{"formula": "ScAlCO", "sg": "P63mc", "case": "interstitial H, in the growth that favours it most", "xc": "ML-r2SCAN with HSE06 band edges", "remark": "further charges may be stable", "formation energy with Fermi level in mid gap [eV]": 1.30}
{"formula": "Li2BaTe2", "sg": "Pnma, orthorhombic", "case": "Mg_Li center", "xc": "an ML model of the study of a defect (r2SCAN, against HSE06's band edges)", "remark": "further charges may be stable", "defect's formation energy in mid-gap, under the growth that favours it [eV]": -0.21}
{"formula": "SrAl4O7", "sg": "C2/c", "case": "Li on Sr's site, in the growth that favours it most", "xc": "ML-r2SCAN with HSE06 band edges", "remark": "further charges may be stable", "formation energy with Fermi level in mid gap [eV]": 1.55}
{"formula": "gallium oxide (Ga2O3)", "sg": "C2/m, monoclinic", "case": "F_i center", "xc": "an ML model of the study of a defect (r2SCAN, against HSE06's band edges)", "remark": "further charges may be stable", "defect's formation energy in mid-gap, under the growth that favours it [eV]": 3.07}
{"formula": "Ga7AlAs8", "sg": "F-43m", "case": "Zn on Al's site", "xc": "an ML model of the study of a defect (r2SCAN, against HSE06's band edges)", "remark": "further charges may be stable", "defect's formation energy in mid-gap, under the growth that favours it [eV]": -0.19}
{"formula": "barium orthostannate (Ba2SnO4)", "sg": "Cmce, orthorhombic", "case": "Gd_Ba center, at the chemical potential limit most favorable to the defect", "xc": "ML-r2SCAN with HSE06 band edges", "remark": "further charges may be stable", "formation energy with Fermi level in mid gap [eV]": 0.10}
{"formula": "CsLiTiS3", "sg": "Cmcm", "case": "Co on Ti's site, in the growth that favours it most", "xc": "ML-r2SCAN with HSE06 band edges", "remark": "further charges may be stable", "formation energy with Fermi level in mid gap [eV]": 1.08}
{"formula": "ordered Mg0.5Zn1.5B2Se5", "sg": "Pm, monoclinic", "case": "Se_i center, at the chemical potential limit most favorable to the defect", "xc": "ML-r2SCAN with HSE06 band edges", "remark": "further charges may be stable", "formation energy with Fermi level in mid gap [eV]": 1.48}
{"formula": "RbBSe3", "sg": "P21/c", "case": "Br on Se's site, in the growth that favours it most", "xc": "ML-r2SCAN+rVV10 with HSE06 band edges", "remark": "further charges may be stable", "formation energy with Fermi level in mid gap [eV]": 1.47}
{"formula": "Bi2Ti2O7", "sg": "C2/m", "case": "Pm on Bi's site, in the growth that favours it most", "xc": "ML-r2SCAN with HSE06 band edges", "remark": "further charges may be stable", "formation energy with Fermi level in mid gap [eV]": 0.13}
{"formula": "barium metaniobate (BaNb2O6)", "sg": "Pbam, orthorhombic", "case": "Cl_O center, at the chemical potential limit most favorable to the defect", "xc": "ML-r2SCAN with HSE06 band edges", "remark": "further charges may be stable", "formation energy with Fermi level in mid gap [eV]": 0.84}
{"formula": "ScSb3Te6", "sg": "R-3m, rhombohedral", "case": "Pm_Sb center, at the chemical potential limit most favorable to the defect", "xc": "ML-r2SCAN+rVV10 with HSE06 band edges", "remark": "further charges may be stable", "formation energy with Fermi level in mid gap [eV]": 0.44}